Estimated by a model fitted to DFT

{"formula": "ordered Hf0.5Zr0.5O2", "sg": "Pc, #7", "case": "defect pair of Ba replacing Hf and a Zr interstitial, long-range-ordered alloy", "xc": "surrogate HSE06", "remark": "shallow levels aren't counted", "(4-/3-) thermodynamic transition level above the valence band edge [eV]": 5.42}
{"formula": "cubic Sc2O3", "sg": "Ia-3, #206", "case": "defect pair of Hf replacing Sc and an interstitial Na atom", "xc": "ML-predicted HSE06", "pairing energy for (Hf_Sc-Na_i)[2+] formed from Hf_Sc[1+] + Na_i[1+] (energy cost of separating the pair) [eV]": -0.19}
{"formula": "diamond cubic Si", "sg": "Fd-3m, #227", "case": "defect pair of a Se substitutional and an interstitial Li atom", "xc": "ML-predicted HSE06", "remark": "shallow levels aren't counted", "(0/1+) thermodynamic transition level above the valence band edge [eV]": 1.09}
{"formula": "tetragonal ZrO2", "case": "interstitial W diffusion, 4+ charge state", "xc": "ML-estimated HSE06", "migration barrier [eV]": 2.58}
{"formula": "4H-SiC", "sg": "P6_3mc, #186", "case": "defect pair of Al replacing Si and an interstitial Na atom", "xc": "ML-HSE06", "pairing energy for p-type limit, EF = Ev (energy cost of separating the pair) [eV]": 0.47}
{"formula": "α-quartz SiO2", "case": "defect pair of As replacing Si and an interstitial C atom", "xc": "ML-estimated HSE06", "remark": "shallow levels aren't counted", "(1-/0) thermodynamic transition level above the valence band edge [eV]": 4.82}
{"formula": "α-SnO", "sg": "P4/nmm", "case": "Mo on Sn's site next to Y on Sn's site", "xc": "ML-HSE06", "remark": "shallow levels aren't counted", "(2+/3+) thermodynamic transition level above the valence band edge [eV]": 0.13}
{"formula": "Al2O3", "sg": "C2/m", "case": "N migration by the interstitial mechanism, θ-phase, charge +3", "xc": "ML-estimated HSE06", "migration barrier [eV]": 1.29}
{"formula": "hexagonal La2O3", "case": "interstitial Bi diffusion, 1+ charge state", "xc": "ML-estimated r2SCAN", "migration barrier [eV]": 0.8}
{"formula": "hexagonal GaN", "case": "defect pair of Cd replacing Ga and Lu replacing Ga", "xc": "estimated HSE06", "remark": "shallow levels aren't counted", "(1-/0) thermodynamic transition level above the valence band edge [eV]": 0.5}
{"formula": "zinc-blende ZnS", "sg": "F-43m", "case": "O on S's site next to interstitial H", "xc": "ML-HSE06", "pairing energy for EF = Ev + Eg/2 (energy cost of separating the pair) [eV]": 0.9}
{"formula": "zinc-blende GaP", "case": "interstitial As diffusion, 2+ charge state", "xc": "surrogate r2SCAN", "migration barrier [eV]": 0.94}
{"formula": "zincite (ZnO)", "case": "defect pair of Li replacing Zn and Se replacing O", "xc": "surrogate HSE06", "pairing energy for (Li_Zn-Se_O)[1-] formed from Li_Zn[1-] + Se_O[0] (energy cost of separating the pair) [eV]": 0.12}
{"formula": "rutile (TiO2)", "case": "defect pair of Cu replacing Ti and Zn replacing Ti", "xc": "ML-predicted HSE06", "pairing energy for (Cu_Ti-Zn_Ti)[2-] formed from Cu_Ti[1-] + Zn_Ti[1-] (energy cost of separating the pair) [eV]": 0.45}
{"formula": "zircon-type HfSiO4", "case": "defect pair of F replacing O and Mg replacing Si", "xc": "ML-predicted HSE06", "remark": "shallow levels aren't counted", "(0/1+) thermodynamic transition level above the valence band edge [eV]": 1.16}
{"formula": "polar orthorhombic HfO2", "case": "interstitial N diffusion, 3- charge state", "xc": "ML-estimated r2SCAN", "migration barrier [eV]": 1.33}